ML-r²SCAN with HSE06's shift predicts that amorphous Sb28Ge7Te65 (remark: a learned potential made the glass; this method failed a lab check) has a predicted Tauc gap energy E_T of 0.6 eV.

ML-r²SCAN with HSE06's shift gives amorphous Zr76Hf14Nb10 oxide (remark: a learned potential made the glass; this method failed a lab check) a predicted Tauc gap energy E_T of 4.6 eV.

ML-r²SCAN with HSE06's shift predicts that amorphous Al39Si39Zr12B10 oxide (remark: a learned potential made the glass; this method failed a lab check) has a predicted Tauc gap energy E_T of 5.8 eV.

ML-r²SCAN with HSE06's shift predicts that a-In-Y-Al-O-N (cation ratio In:Y:Al = 66:22:12, N/(N+O) = 0.18) (remark: a learned potential made the glass; this method failed a lab check) has a predicted Tauc gap energy E_T of 2.4 eV.

ML-r²SCAN with HSE06's shift predicts that a-As–Se (59 at.% As and 41 at.% Se) (remark: a learned potential made the glass; this method failed a lab check) has a predicted Tauc gap energy E_T of 1.3 eV.

ML-r²SCAN with HSE06's shift gives amorphous Si71Al16Ge9Ca4 oxide (remark: a learned potential made the glass; this method failed a lab check) a predicted Tauc gap energy E_T of 6.1 eV.

ML-r²SCAN with HSE06's shift predicts that a-Ag–Se (12 at.% Ag and 88 at.% Se) (remark: a learned potential made the glass; this method failed a lab check) has a predicted Tauc gap energy E_T of 0.9 eV.

ML-r²SCAN with HSE06's shift predicts that amorphous Hf52La26Zr22 oxide (remark: a learned potential made the glass; this method failed a lab check) has a predicted Tauc gap energy E_T of 5.4 eV.

ML-r²SCAN with HSE06's shift predicts that amorphous Cr94Ge6 oxide (remark: a learned potential made the glass; this method failed a lab check) has a predicted Tauc gap energy E_T of 3.7 eV.

ML-r²SCAN with HSE06's shift predicts that a-Si-La-Al-O-N (cation ratio Si:La:Al = 58:32:10, N/(N+O) = 0.41) (remark: a learned potential made the glass; this method failed a lab check) has a predicted Tauc gap energy E_T of 4.5 eV.

ML-r²SCAN with HSE06's shift predicts that a-Si-B-O-N (cation ratio Si:B = 73:27, N/(N+O) = 0.6) (remark: a learned potential made the glass; this method failed a lab check) has a predicted Tauc gap energy E_T of 4.8 eV.

ML-r²SCAN with HSE06's shift predicts that amorphous Sn72Se28 (remark: a learned potential made the glass; this method failed a lab check) has a predicted Tauc gap energy E_T of 0.3 eV.

ML-r²SCAN with HSE06's shift predicts that amorphous Al57La27Na16 oxide (remark: a learned potential made the glass; this method failed a lab check) has a predicted Tauc gap energy E_T of 5.8 eV.

ML-r²SCAN with HSE06's shift gives a-Hf-Al-O-N (cation ratio Hf:Al = 57:43, N/(N+O) = 0.54) (remark: a learned potential made the glass; this method failed a lab check) a predicted Tauc gap energy E_T of 3.5 eV.

ML-r²SCAN with HSE06's shift predicts that amorphous Zr36Ti26Hf21Al17 oxide (remark: a learned potential made the glass; this method failed a lab check) has a predicted Tauc gap energy E_T of 4.4 eV.

ML-r²SCAN with HSE06's shift gives a-Sr₀.₆₁Hf₀.₃₉Ox (remark: a learned potential made the glass; this method failed a lab check) a predicted Tauc gap energy E_T of 5.0 eV.

ML-r²SCAN with HSE06's shift gives a-Ge–Sb–Se (30 at.% Ge, 9 at.% Sb and 61 at.% Se) (remark: a learned potential made the glass; this method failed a lab check) a predicted Tauc gap energy E_T of 1.4 eV.

ML-r²SCAN with HSE06's shift predicts that amorphous Ta78Nb12Al10 oxide (remark: a learned potential made the glass; this method failed a lab check) has a predicted Tauc gap energy E_T of 4.5 eV.

ML-r²SCAN with HSE06's shift predicts that amorphous Zr65Hf21Co9La5 oxide (remark: a learned potential made the glass; this method failed a lab check) has a predicted Tauc gap energy E_T of 4.7 eV.

ML-r²SCAN with HSE06's shift predicts that a-Ge–Sb–S (34 at.% Ge, 18 at.% Sb and 48 at.% S) (remark: a learned potential made the glass; this method failed a lab check) has a predicted Tauc gap energy E_T of 0.9 eV.

ML-r²SCAN with HSE06's shift gives a-SnSiGaOx (Sn:Si:Ga = 87:10:3) (remark: a learned potential made the glass; this method failed a lab check) a predicted Tauc gap energy E_T of 2.4 eV.

ML-r²SCAN with HSE06's shift predicts that a-Pb–As–Te (47 at.% Pb, 6 at.% As and 47 at.% Te) (remark: a learned potential made the glass; this method failed a lab check) has a predicted Tauc gap energy E_T of 0.9 eV.

ML-r²SCAN with HSE06's shift predicts that amorphous Si44B41Al15 oxide (remark: a learned potential made the glass; this method failed a lab check) has a predicted Tauc gap energy E_T of 7.6 eV.

ML-r²SCAN with HSE06's shift predicts that a-B₀.₅₄Bi₀.₃₅Si₀.₁₁Ox (remark: a learned potential made the glass; this method failed a lab check) has a predicted Tauc gap energy E_T of 4.3 eV.